ML estimates for possibly hypothetical materials (not simulated directly)

Calculations on interstitial Cu in Bi2O3 (C2/m) with ML-r2SCAN+rVV10, against HSE06's band edges yield a defect's deepest level, from the nearer band edge of 1.0 eV.